Approximate values: calculated results with some random noise added.

The approximate r²SCAN functional places the metastable transition level above valence band (+3/+2) for a C–S defect pair (C_O–S_O) in m-HfO₂ (remark: a level of C_O–S_O may be missing) at 1.15 eV.
The predicted metastable transition level above valence band (0/-1) for a C–O defect pair (C_Si–Oᵢ) in β-Si₃N₄ (remark: C_Si–O_i(0) can rearrange into a lower defect; C_Si–O_i can rearrange into a lower defect), using approximate HSE, is 3.11 eV.
In the approximate r²SCAN description of a N–Si defect pair (N_O–Si_Al) in rhombohedral perovskite AlLaO₃, the metastable transition level above valence band (+4/+3) is 0.56 eV.
[approximate HSE] The metastable transition level above valence band (+5/+4) for a N–H defect pair (N_O–Hᵢ) in HfSiO₄ (I4₁/amd, no. 141) is about 1.0 eV.
The approximate HSE value of the metastable transition level above valence band (-2/-3) for a Sc–Sr defect pair (Sc_Hf–Sr_Hf) in ordered Hf₀.₅Zr₀.₅O₂ (Pc, no. 7, modeled as an ordered alloy) is about 1.89 eV.
In the approximate r²SCAN description of a Nb–vacancy defect pair (Nb_Ti–V_Ti) in tetragonal TiSrO₃ (remark: sensitive to the host's soft mode; the perfect host can distort, which the reference lacks; the host may rearrange around Nb_Ti–v_Ti(0); Nb_Ti–v_Ti can rearrange into a lower defect), the metastable transition level above valence band (0/-1) is about 0.50 eV.
The approximate r²SCAN functional places the metastable transition level above valence band (+1/0) for an O–Y defect pair (O_N–Y_Al) in wurtzite AlN at about 4.6 eV.
